Surrogate-model predictions

| Formula | Symmetry | Case | Method | Remark | Result |
|---|---|---|---|---|---|
| monoclinic HfO2 | P21/c | Ag on Hf's site next to Si on Hf's site | estimated HSE | - | pairing energy (Ag_{Hf}³⁻ + Si_{Hf}⁻ -> (Ag_{Hf}–Si_{Hf})⁴⁻, isolated defects minus complex) 0.28 eV |
| monoclinic hafnium zirconate | Pc | Ge–Se complex (Ge_{Zr}–Se_{O}), ordered alloy phase | estimated HSE | - | pairing energy (Ge_{Zr}⁰ + Se_{O}⁶⁺ -> (Ge_{Zr}–Se_{O})⁶⁺, isolated defects minus complex) 1.75 eV |
| diamond cubic elemental silicon | Fd3̄m | As–O complex (As_{Si}–O_{Si}) | surrogate HSE | shallow levels aren't counted | (-/0) thermodynamic transition level below the conduction band edge 0.14 eV |
| wurtzite zinc monoxide | - | C–Cu complex (C_{O}–Cu_{Zn}) | surrogate HSE | shallow levels aren't counted | (-/0) thermodynamic transition level above the valence band edge 1.94 eV |
| rhombohedral perovskite lanthanum aluminium oxide | - | Sn–Li complex (Sn_{La}–Liᵢ) | ML-predicted HSE | shallow levels aren't counted | (0/2+) thermodynamic transition level above the valence band edge 3.69 eV |
| HfSiO4 | I41/amd | In on Si's site next to Zn on Hf's site | ML-estimated HSE | - | pairing energy (In_{Si}⁻ + Zn_{Hf}⁻ -> (In_{Si}–Zn_{Hf})²⁻, isolated defects minus complex) 0.39 eV |
| zinc-blende GeSi | F4̄3m | Cu–F complex (Cuᵢ–Fᵢ), ordered alloy phase | estimated HSE | - | pairing energy (Cuᵢ⁺ + Fᵢ⁺ -> (Cuᵢ–Fᵢ)²⁺, isolated defects minus complex) -0.06 eV |
| 4H-carborundum | - | H–Ni complex (Hᵢ–Niᵢ) | ML-estimated HSE | - | pairing energy (neutral pair from neutral constituents, isolated defects minus complex) 1.13 eV |
| bromellite (beryllium monoxide) | - | C–Ge complex (C_{O}–Ge_{Be}) | ML-estimated HSE | - | pairing energy (Fermi energy at mid-gap, isolated defects minus complex) 5.21 eV |
| sinoite (disilicon dinitride oxide) | - | As–Ti complex (As_{O}–Ti_{Si}) | estimated HSE | - | pairing energy (As_{O}²⁺ + Ti_{Si}⁰ + h⁺ -> (As_{O}–Ti_{Si})³⁺, isolated defects minus complex) 1.57 eV |
| wurtzite GaN | P63mc | Li on Ga's site next to interstitial N | ML-predicted HSE | shallow levels aren't counted | (0/+) thermodynamic transition level below the conduction band edge 1.81 eV |
| monoclinic indium gallium zinc oxide | P2/m | Li–Sn complex (Li_{In}–Sn_{In}), ordered alloy phase | estimated HSE | - | pairing energy (Li_{In}²⁻ + Sn_{In}⁺ -> (Li_{In}–Sn_{In})⁻, isolated defects minus complex) 0.78 eV |
| hexagonal lanthanum sesquioxide | P3̄m1 | Se–La complex (Se_{O}–Laᵢ) | ML-predicted HSE | - | pairing energy (Se_{O}⁻ + Laᵢ⁻ -> (Se_{O}–Laᵢ)²⁻, isolated defects minus complex) 0.67 eV |
| rutile GeO2 | P42/mnm | Sr on Ge's site next to a vacancy of Ge | surrogate HSE | shallow levels aren't counted | (0/+) thermodynamic transition level above the valence band edge 0.54 eV |
| zinc-blende gallium monoarsenide | - | Sc–W complex (Sc_{Ga}–W_{Ga}) | estimated HSE | shallow levels aren't counted | (2+/3+) thermodynamic transition level above the valence band edge 0.16 eV |
| zinc-blende indium monophosphide | - | Si–Co complex (Si_{In}–Coᵢ) | ML-estimated HSE | - | pairing energy (Si_{In}⁺ + Coᵢ⁺ -> (Si_{In}–Coᵢ)²⁺, isolated defects minus complex) -0.29 eV |
| monoclinic zirconium(IV) oxide | P2₁/c | interstitial C diffusion, monoclinic, q=+2 | ML-estimated r²SCAN | - | migration barrier 1.27 eV |
| tetragonal titanium(IV) oxide | P4₂/mnm | interstitial Ta diffusion, rutile, q=+3 | ML-r²SCAN | - | migration barrier 1.77 eV |
| cubic yttrium sesquioxide | - | Hf–Na complex (Hf_{Y}–Naᵢ) | estimated HSE | shallow levels aren't counted | (-/0) thermodynamic transition level above the valence band edge 5.6 eV |
| bixbyite diindium trioxide | - | Si–vacancy complex (Si_{O}–v_{In}) | ML-estimated HSE | - | pairing energy (Si_{O}⁴⁺ + v_{In}⁻ -> (Si_{O}–v_{In})³⁺, isolated defects minus complex) 7.24 eV |
| gallium(III) antimonide-I | - | Na–Si complex (Na_{Ga}–Si_{Ga}) | surrogate HSE | - | pairing energy (neutral pair from neutral constituents, isolated defects minus complex) 1.16 eV |
| beta-trisilicon tetranitride | - | La–Mn complex (La_{Si}–Mn_{Si}) | surrogate HSE | shallow levels aren't counted | (0/+) thermodynamic transition level above the valence band edge 0.78 eV |
| α-quartz silicon(IV) oxide | - | Ba–F complex (Ba_{Si}–Fᵢ) | ML-estimated HSE | - | pairing energy (Ba_{Si}²⁻ + Fᵢ⁻ -> (Ba_{Si}–Fᵢ)³⁻, isolated defects minus complex) -0.48 eV |
| cubic zinc telluride | F4̄3m | interstitial vanadium diffusion, zinc-blende, q=+2 | estimated HSE | - | migration barrier 1.31 eV |
| orthorhombic yttrium(III) fluoride | Pnma | interstitial B diffusion, orthorhombic, q=+3 | ML-predicted r²SCAN | - | migration barrier 1.07 eV |
| 2H-moly disulfide | - | W–Co complex (W_{Mo}–Coᵢ) | ML-HSE | - | pairing energy (neutral pair from neutral constituents, isolated defects minus complex) -0.07 eV |
| wurtzite aluminium nitride | - | Fe–N complex (Fe_{Al}–Nᵢ) | ML-estimated HSE | - | pairing energy (Fermi energy at mid-gap, isolated defects minus complex) 1.05 eV |
| zircon-type ZrSiO₄ | - | Nb–Sn complex (Nb_{Zr}–Sn_{Si}) | estimated HSE | shallow levels aren't counted | (0/+) thermodynamic transition level above the valence band edge 3.8 eV |
| 2H-tungsten(IV) sulfide | - | Cl–Se complex (Cl_{S}–Se_{S}) | ML-predicted HSE | - | pairing energy (Cl_{S}⁰ + Se_{S}⁰ -> (Cl_{S}–Se_{S})⁰, isolated defects minus complex) -0.04 eV |
| cubic gallium monophosphide | - | In–vacancy complex (In_{Ga}–v_{Ga}) | ML-estimated HSE | shallow levels aren't counted | (3-/2-) thermodynamic transition level above the valence band edge 1.17 eV |
| h-boron nitride | P6₃/mmc | F–Mo complex (F_{N}–Mo_{B}) | ML-estimated HSE | - | pairing energy (neutral pair from neutral constituents, isolated defects minus complex) 3.06 eV |
| diamond-cubic germanium | - | As–Li complex (As_{Ge}–Liᵢ) | estimated HSE | shallow levels aren't counted | (0/2+) thermodynamic transition level above the valence band edge 0.56 eV |